Estimated by a model fitted to DFT

According to surrogate r2SCAN, diffusing Se interstitials, q = +2 in SiO2 [P3221] (α-quartz) has a hopping barrier for long-range diffusion of 0.59 eV.
At the estimated HSE06 level, a complex of the La-on-Zn substitution and a single Al atom replacing Zn at nearest-neighbour separation in InGaZnO4 [P2/m] (an ordered alloy) shows a Fermi-level-dependent binding energy at mid-gap of -0.22 eV.